Rough figures, taken from calculations and perturbed at random

1. SiO2 (P3221), Al migration by the interstitial mechanism, α-quartz, charge +3: approximate HSE06 migration enthalpy (along [0 0 1]) 0.3 eV